At the ML-r²SCAN level, amorphous HfO2 with a Co3Mn overlayer (remark: a learned potential made the glass; this method failed a lab check) shows a Φm,eff of 4.22 eV.
At the ML-r²SCAN level, amorphous HfO2 with a crystalline PdN overlayer, with 7 O/nm² at the interface (remark: a learned potential made the glass; this method failed a lab check) shows a Φm,eff of 5.60 eV.
At the ML-r²SCAN level, amorphous HfSiO4 with a Ni3Tl overlayer (remark: a learned potential made the glass; this method failed a lab check) shows a Φm,eff of 4.28 eV.
According to ML-r²SCAN, amorphous ZrO2 with a crystalline Pt3Ru overlayer (remark: a learned potential made the glass; this method failed a lab check) has a Φm,eff of 5.09 eV.
According to ML-r²SCAN, amorphous HfO2 with an OsBa overlayer (remark: a learned potential made the glass; this method failed a lab check) has a Φm,eff of 3.32 eV.
At the ML-r²SCAN level, amorphous Al2O3 with a crystalline Nb3Ta overlayer (remark: a learned potential made the glass; this method failed a lab check) shows a Φm,eff of 3.95 eV.
According to ML-r²SCAN, amorphous HfO2 with an Au3Fe overlayer (remark: a learned potential made the glass; this method failed a lab check) has a Φm,eff of 4.66 eV.
According to ML-r²SCAN, largely disordered AlHf on amorphous HfO2 (remark: a learned potential made the glass; this method failed a lab check) has a Φm,eff of 3.60 eV.
According to ML-r²SCAN, amorphous HfO2 with a Fe3Ir overlayer, with 7 O/nm² at the interface (remark: a learned potential made the glass; this method failed a lab check) has a Φm,eff of 5.14 eV.
At the ML-r²SCAN level, amorphous Al2O3 with a Ru3Zr overlayer (remark: a learned potential made the glass; this method failed a lab check) shows a Φm,eff of 4.17 eV.
At the ML-r²SCAN level, amorphous Al2O3 with a Ti3Hf overlayer, with 7 O/nm² at the interface (remark: a learned potential made the glass; this method failed a lab check) shows a Φm,eff of 3.55 eV.
According to ML-r²SCAN, amorphous ZrO2 with a MgCo overlayer, with 2 O/nm² at the interface (remark: a learned potential made the glass; this method failed a lab check) has a Φm,eff of 3.56 eV.
At the ML-r²SCAN level, amorphous HfO2 with a WMg overlayer (remark: a learned potential made the glass; this method failed a lab check) shows a Φm,eff of 3.32 eV.
At the ML-r²SCAN level, amorphous ZrO2 with a SiPd overlayer (remark: a learned potential made the glass; this method failed a lab check) shows a Φm,eff of 4.05 eV.
At the ML-r²SCAN level, amorphous Al2O3 with a crystalline TiMn overlayer (remark: a learned potential made the glass; this method failed a lab check) shows a Φm,eff of 3.80 eV.
According to ML-r²SCAN, largely disordered Sr on amorphous Al2O3 (remark: a learned potential made the glass; this method failed a lab check) has a Φm,eff of 3.17 eV.
According to ML-r²SCAN, amorphous Al2O3 with a crystalline Ir3WC4 overlayer, with 7 O/nm² at the interface (remark: a learned potential made the glass; this method failed a lab check) has a Φm,eff of 5.16 eV.
According to ML-r²SCAN, amorphous Al2O3 with a Pt3Nb overlayer (remark: a learned potential made the glass; this method failed a lab check) has a Φm,eff of 4.89 eV.
According to ML-r²SCAN, amorphous HfO2 with a Zn3Pd overlayer (remark: a learned potential made the glass; this method failed a lab check) has a Φm,eff of 3.86 eV.
According to ML-r²SCAN, amorphous SiO2 with an IrSb overlayer (remark: a learned potential made the glass; this method failed a lab check) has a Φm,eff of 4.46 eV.
At the ML-r²SCAN level, amorphous Al2O3 with a Cr3Ta overlayer, with 4.5 O/nm² at the interface (remark: a learned potential made the glass; this method failed a lab check) shows a Φm,eff of 4.32 eV.
At the ML-r²SCAN level, crystalline TaReN2 on amorphous HfSiO4 with 4.5 O/nm² between them (remark: a learned potential made the glass; this method failed a lab check) shows a Φm,eff of 5.14 eV.
At the ML-r²SCAN level, amorphous Al2O3 with a Mo3Rh overlayer (remark: a learned potential made the glass; this method failed a lab check) shows a Φm,eff of 4.17 eV.
At the ML-r²SCAN level, amorphous Al2O3 with a BaSi overlayer (remark: a learned potential made the glass; this method failed a lab check) shows a Φm,eff of 3.26 eV.